1. Cd$_{3}$ZnTe$_{4}$ [P$\bar{4}$3m], Br at the Te position, growth conditions giving the lowest defect formation energy: ML-r²SCAN with HSE06 band edges (remark: further charges may be stable) formation energy with Fermi level in mid gap 0.30 eV
2. (221)-oriented Fe$_{65}$Si$_{63}$ surface [Pm$\bar{3}$m]: ML-r2SCAN work function 4.74 eV
3. WO$_{3}$/HfO$_{2}$-doped ZrO$_{2}$ glass (11 mol% WO$_{3}$ and 10 mol% HfO$_{2}$): ML-r²SCAN+rVV10 (remark: a learned potential made the glass) Young's modulus 124 GPa
4. bilayer MnGeTe$_{3}$: ML-r²SCAN+rVV10 (remark: this method failed a lab check) work of separation 0.325 J/m²
5. Rb4Li3Pu4AgSe12 [P21/c]: ML-r²SCAN+rVV10 hole mass 2.62 m_e
6. NaGaMo$_{2}$O$_{8}$ [C2/c]: ML-r2SCAN electronic permittivity 3.32
7. KLiGa$_{2}$F$_{8}$ [R$\bar{3}$]: ML-r²SCAN+rVV10 mean electron effective mass 0.62 electron masses
8. WCu3As4 [P2/m], As migration by the vacancy mechanism, path: the easiest: ML-r²SCAN on a learned potential's paths migration barrier 0.80 eV
9. (001)-oriented TiZrTe surface [P4/nmm]: ML-r2SCAN work function 4.10 eV
10. monolayer MoTe2 on Ni(111): ML-r²SCAN+rVV10 unrelaxed work of separation 1.37 J/m²
11. NbSbO$_{4}$ [Pna2$_{1}$], Hf at the Nb position, growth conditions giving the lowest defect formation energy: ML-r²SCAN with HSE06 band edges (remark: further charges may be stable) formation energy with Fermi level in mid gap -0.30 eV
12. Rb2Sn4IrO9 [Pnma]: ML-HSE06 electronic permittivity 3.88